# Neural-network predictions (not calculations)

orthorhombic AlInN2(110) [wurtzite (10-10)] grown on tetragonal BaHfN2(001) | ML-r2SCAN+rVV10 (remark: this method failed a lab check) | work of separation: 1.82 J/m²
crystalline Zr3HfN4 electrode on a-Al2O3, interfacial oxygen 4.5 nm⁻² | ML-r2SCAN meta-GGA (remark: a learned potential made the glass; this method failed a lab check) | effective work function: 4.30 eV
TeSe (P1), F on Se's site | ML-r2SCAN+rVV10 with HSE06 band edges (remark: further charges may be stable) | transition level above valence band (0/-1): 0.55 eV
Sn2CdGeSe3S (Cm, #8) | ML-HSE06+D3 | estimated band gap: 0.73 eV
K0.5Na0.5NbO3/barium titanate heterojunction on SrTiO3(001) | an ML model of a dielectric-dependent hybrid + spin-orbit coupling (remark: this method failed a lab check) | hole barrier from the first layer into the second: -0.36 eV
Ca3S(SH)4 (P-3m1, #164) | ML-r2SCAN+rVV10 | hole mass: 1.37 m_e
SrB2C2 (I4/mcm, #140), interstitial H | ML-r2SCAN with HSE06 band edges (remark: further charges may be stable) | transition level above valence band (+1/0): 0.89 eV
film of a-La0.7Ca0.3O1.35 on 4H-SiC | ML-r2SCAN with hybrid band edges (remark: a learned potential made the glass; this method failed a lab check) | electron barrier: -0.21 eV
TaVB2 (Cmcm) | ML-r2SCAN meta-GGA | bulk modulus: 294 GPa
BeIn4Se7 (F-43m), Se on In's site, in the growth that favours it most | ML-r2SCAN+rVV10 with HSE06 band edges (remark: further charges may be stable) | formation energy with Fermi level in mid gap: 1.17 eV
lithium copper oxide (Li2Cu2O3) (P2/m, #10) | ML-r2SCAN0 | static dielectric constant: 9.1
intermetallic V2Ni3Pd4 (P3m1, #156) | ML-r2SCAN meta-GGA | formation energy: -0.16 eV/atom
barium thallium bromide (Ba3TlBr7) (P42/ncm, #138) | ML-HSEsol | estimated band gap: 4.38 eV
Cr3Ge/InAlAs2(001) interface | ML-r2SCAN with HSE06 band edges (remark: this method failed a lab check) | electron barrier: 0.57 eV
intermetallic TbLa3Sn2 (P-3m1, #164) | ML-DFT (PBEsol) | formation energy: -0.62 eV/atom
Pa2TeBr2 (C2/m, #12) | ML-HSEsol (remark: without LO-TO splitting) | highest zone-center phonon frequency: 178 cm-1
VIn14Si14C3 (I-43m) | ML-r2SCAN meta-GGA | estimated band gap: 0.00 eV
thulium manganese niobium silicide (TmMn2Nb3Si4) (C2/c, #15) | ML-r2SCAN meta-GGA | shear modulus: 103 GPa
NaOH (P21/c), (001) surface, from the bulk band edges | ML-r2SCAN meta-GGA | ionization energy: 4.94 eV
Bi3Cu4InW8O32 (P-1, #2) | ML-r2SCAN meta-GGA | mean electron effective mass: 2.58 m_e
bilayer Ba(OH)2 | ML-r2SCAN+rVV10 (remark: this method failed a lab check) | work of separation: 0.468 J/m²
silver copper aluminum sulfide (AgCuAl2S4) (I-4, #82), S_{i} diffusion, path: the easiest | ML-HSE06 on a learned potential's paths | migration barrier: 0.56 eV
copper rhodium germanide (CuRhGe2) (P21/c, #14) | ML-r2SCAN meta-GGA | estimated band gap: 0.00 eV
AuIn2(111)/ML platinum diselenide junction | ML-r2SCAN+rVV10 | unrelaxed work of separation: 0.58 J/m²
zinc scandium oxide (ZnSc2O4) (I41/amd, #141) | ML-r2SCAN meta-GGA | shear modulus: 76 GPa
intermetallic NiAu3Bi8 (R-3, #148) | ML-r2SCAN meta-GGA | phonon-limited resistivity at 300 K: 34.0 μΩ cm
Lu5Se6S2 (P4332, #212) | ML-r2SCAN+rVV10 | bulk modulus: 46.1 GPa
Rb2K4CdP2Te (P4/mmm, #123) | ML-r2SCAN+rVV10, quasi-harmonic to first order | mean linear thermal expansion at 300 K by r2SCAN: 29.6 10⁻⁶/K
trigonal zirconium disulfide (0001)/orthorhombic strontium pyrotantalate (010) interface | ML-r2SCAN+rVV10 with HSE06 band edges | valence offset (film less substrate): 0.37 eV
AcCrOSe2 (C2/m), (101) surface | ML-r2SCAN meta-GGA | work function: 4.43 eV
aluminum hafnium nitride (Al2HfN3) (P-3m1, #164), neutral missing N atom, nitrogen-rich environment | ML-r2SCAN meta-GGA | formation energy: 3.78 eV
intermetallic YPtAl3 (I4mm, #107) | ML-r2SCAN meta-GGA | plasma frequency: 5.25 eV